Estimates, from a fitted model

The ML-estimated refractive index of Cd₀.₉₂Ca₀.₀₈F₂ is 1.5.
# room-temperature ML-estimated index of refraction for Tl2FeF6
value = '1.6'
Worth remembering: AlGe2HO6 has an ML-estimated refractive index of 1.68.